# ML estimates for known or invented materials

Calculations on the β-AlGaO3/β-Al0.75In0.25GaO3 interface, coherently strained to (001)-oriented β-Al0.5Ga1.5O3 with an ML model of a dielectric-dependent hybrid + SOC (remark: this method failed a lab check) yield an electron barrier from the first layer into the second of -0.52 eV.

With ML-r2SCAN, we obtain for H-doped Au at 600 K a free energy of segregation to grain boundaries of -0.13 eV.

With ML-r2SCAN+rVV10, we obtain for Al2O3-SrO-ZrO2-Sc2O3 glass (molar ratio 26.5:40.8:23.1:9.5) (remark: a learned potential made the glass) a density of 4.02 g/cm³.

Calculations on the Al0.0625Ga0.9375P0.625Sb0.375/GaAsP (P fraction 0.0625) interface, coherently strained to (110)-oriented GaAs with ML-HSE06 + SOC (remark: this method failed a lab check) yield a hole barrier from the first layer into the second of 0.26 eV.

Calculations on Rb2Hg2PdBr8 (C2/m) with ML-r2SCAN and r2SCAN+rVV10 yield a static permittivity of 8.3.

Calculations on Dy3TmMg9GePt (No. 62) with ML-r2SCAN yield a phonon-limited resistivity at 300 K of 54 μΩ cm.

With ML-r2SCAN+rVV10 with HSE06 band edges, we obtain for a Se self-interstitial (Se_i) in MgCdSe2 (No. 115) (at the chemical potential limit most favorable to the defect) (remark: further charges may be stable) a formation energy with Fermi level in mid gap of 1.45 eV.

Calculations on an AgInS2 (110) [I-42d]/BaCu2Se2 (100) [Pnma] stack, lattice match 2 with ML-r2SCAN+rVV10 with HSE06 band edges yield a valence offset (film less substrate) of -0.62 eV.